LaCrO3(001) [Pnma] on Cs2Se3(110) [Cmc2_1] by ML-r2SCAN+rVV10 with HSE06 band edges -> E$_{v}$(LaCrO$_{3}$) - E$_{v}$(Cs$_{2}$Se$_{3}$) -0.98 eV
SrS(100) (Fm-3m)/CsPbBr$_{3}$(010) (Pnma) junction by ML-r2SCAN+rVV10 with HSE06 band edges -> E$_{v}$(SrS) - E$_{v}$(CsPbBr$_{3}$) -0.44 eV
CuBS$_{2}$(101) (I-42d)/ScNiSb(110) (F-43m) junction by ML-r2SCAN+rVV10 with HSE06 band edges -> E$_{v}$(CuBS$_{2}$) - E$_{v}$(ScNiSb) -1.20 eV
SiO$_{2}$(100) (I-42d)/MgS(100) (Fm-3m) junction by ML-r2SCAN+rVV10 with HSE06 band edges -> E$_{v}$(SiO$_{2}$) - E$_{v}$(MgS) -2.79 eV
CdF$_{2}$(111) (Fm-3m)/NdGaO$_{3}$(001) (Pnma) junction, fit 2 by ML-r2SCAN+rVV10 with HSE06 band edges (remark: 4f levels left out) -> E$_{v}$(CdF$_{2}$) - E$_{v}$(NdGaO$_{3}$) -2.29 eV
CdS(11-20) (P6$_{3}$mc)/TaON(11-1) (P2$_{1}$/c) junction by ML-r2SCAN+rVV10 with HSE06 band edges -> E$_{v}$(CdS) - E$_{v}$(TaON) 0.55 eV
CsF(100) (Fm-3m)/ZrS$_{2}$(0001) (P-3m1) junction by ML-r2SCAN+rVV10 with HSE06 band edges -> E$_{v}$(CsF) - E$_{v}$(ZrS$_{2}$) -0.39 eV
BaS(100) (Fm-3m)/Ge(110) (Fd-3m) junction by ML-r2SCAN+rVV10 with HSE06 band edges -> E$_{v}$(BaS) - E$_{v}$(Ge) -2.21 eV